Estimated by a model fitted to DFT

At the surrogate HSE06 level, a pair made of a substitutional Ta impurity at the Hf site and an interstitial vanadium atom in monoclinic hafnia shows an E_b (Ta_Hf^{-} + vanadium_i^{-} -> (Ta_Hf-vanadium_i)^{2-}, energy released on pairing) of 0.54 eV.